Surrogate-model predictions for materials that may not exist (not first-principles results)

When a (023)-oriented Sc2Ge3Cl surface in Cmcm, #63 is calculated with ML-RPBE, the RPBE-calculated oxygen adsorption energy ΔE_O* is -0.95 eV.
We ran ML-RPBE on a (111)-oriented L12 VRh3 surface and found that its RPBE-calculated nitrogen adsorption energy ΔE_N* is -0.48 eV.
We ran ML-RPBE on a (110)-oriented Ni7N6Sn2 surface in Fd-3m, #227 and found that its DFT-RPBE COOH adsorption energy is -0.75 eV.
When a (021)-oriented Sr3HfSb2Se2 surface in Cmmm, #65 is calculated with ML-BEEF-vdW, on RPBE's structures, the BEEF-vdW hydrogen adsorption energy E_ads is 0.26 eV.
When a (100)-oriented intermetallic ZnPd5 surface in I4132, #214 is calculated with ML-RPBE, the RPBE-calculated hydrogen adsorption energy ΔE_H* is -0.33 eV.
We ran an ML model of the study of adsorption in HSE06 (starting from r²SCAN's structures) on a (11-20) slab of iridium germanide IrGe in P63/mmc, #194 and found that its CO adsorption energy (HSE06) is -1.83 eV.
When the (012) surface of MgNi2B2 in Fddd is calculated with ML-r2SCAN, the DFT-r2SCAN adsorption energy of atomic fluorine is -1.80 eV.
We ran ML-RPBE on a (10-10)-oriented intermetallic Co2Rh7 surface in P-31m, #162 and found that its RPBE-calculated sulfur adsorption energy ΔE_S* is -2.02 eV.
We ran ML-RPBE on a (111)-oriented L12 Cu3Pt surface and found that its RPBE-calculated sulfur adsorption energy ΔE_S* is -0.95 eV.
We ran an ML model of the study of adsorption in HSE06 (starting from r²SCAN's structures) on a (210) slab of hafnium cobalt arsenide HfCoAs in Pnma, #62 and found that its HSE06 ΔE_ads(S) is -2.05 eV.
When a (102)-oriented intermetallic CaSrSn surface in Pnma, #62 is calculated with ML-RPBE, the DFT-RPBE OOH adsorption energy is 1.42 eV.
When a (112)-oriented intermetallic HfFe7Ni51Pt surface in P42/mmc, #131 is calculated with ML-RPBE, the RPBE-calculated chlorine adsorption energy ΔE_Cl* is -1.39 eV.
We ran ML-r2SCAN on a (201)-oriented La2Be2GeO7 surface in P-421m, #113 and found that its DFT-r2SCAN adsorption energy of atomic nitrogen is 1.71 eV.
When a (0001)-oriented Ti4SnC2As surface in P-6m2, #187 is calculated with an ML model of the study of adsorption in HSE06+D4 (starting from r²SCAN+rVV10's structures), the energy of adsorption of sulfur from D4-corrected HSE06 is -3.53 eV.
We ran ML-RPBE on the (001) surface of TbCaAu2 in Pmma and found that its DFT-RPBE CO adsorption energy is -0.63 eV.
We ran ML-r2SCAN on the (001) surface of TiV2SbRu2Au6 in C2/m and found that its r2SCAN-calculated adsorption energy E_ads for OH is 0.86 eV.
We ran ML-RPBE on a (210)-oriented intermetallic Li2Zn surface in Pnma, #62 and found that its DFT-RPBE CO adsorption energy is -0.53 eV.
When a (101) slab of iron palladium germanide FePdGe2 in Pmn21, #31 is calculated with ML-RPBE, the RPBE-calculated sulfur adsorption energy ΔE_S* is -0.84 eV.
When a (11-26)-oriented Mg surface in P63/mmc, #194 is calculated with ML-RPBE, the DFT-RPBE OH adsorption energy is -1.45 eV.
We ran ML-RPBE on the (001) surface of Rh4Ge3 in I4/mmm and found that its RPBE-calculated hydrogen adsorption energy ΔE_H* is -0.09 eV.
When the (0001) surface of ZrCuZn4 in P6/mmm is calculated with ML-r2SCAN, the DFT-r2SCAN adsorption energy of atomic sulfur is -1.90 eV.
We ran ML-r2SCAN on a (001) slab of nickel telluride Ni3Te2 in I4/mmm, #139 and found that its DFT-r2SCAN adsorption energy of atomic hydrogen is 0.33 eV.
When a (001)-oriented LuMo(PO4)3 surface in P21/c, #14 is calculated with ML-RPBE, the RPBE-calculated oxygen adsorption energy ΔE_O* is 3.09 eV.
When a (0001)-oriented intermetallic Rh3Sn8 surface in R-3, #148 is calculated with ML-RPBE, the RPBE-calculated carbon adsorption energy ΔE_C* is 3.97 eV.